crystal & space group & functional & mean electron effective mass [electron masses] \\
\hline
C$_{5}$H$_{3}$NOS & P2$_{1}$/c & ML-DFT-r2SCAN & 4.6 \\
Mn$_{2}$Nb$_{2}$O$_{7}$ & Aem2 & ML-r²SCAN+U & 1.73 \\
CsRb2SbCl6 & R3 & ML-r²SCAN+rVV10 & 2.41 \\
BaZn$_{2}$Ga$_{2}$N$_{4}$ & P$\bar{1}$ & ML-DFT-r2SCAN & 0.209 \\
CsAlVF$_{6}$ & Pmmn & ML-r²SCAN+U & 0.55 \\
CaPr2Lu2O7 & P-1 & ML-r²SCAN, without spin-orbit coupling, over all directions & 1.32 \\
TlLaTe2 & R-3m & ML-r²SCAN+rVV10 & 0.82 \\
DyMoO$_{4}$F & P2$_{1}$/c & ML-DFT-r2SCAN & 3.8 \\
GeHfF$_{6}$ & Cmme & ML-DFT-r2SCAN & 1.98 \\
Ba$_{6}$Al$_{2}$Ga$_{2}$H$_{3}$N$_{6}$F$_{7}$ & P1 & ML-DFT-r2SCAN & 0.73 \\
La$_{3}$InSe$_{6}$ & P2$_{1}$2$_{1}$2 & ML-DFT-r2SCAN & 0.50 \\
Li$_{2}$MgCrF$_{7}$ & Imma & ML-r²SCAN+U & 6.0 \\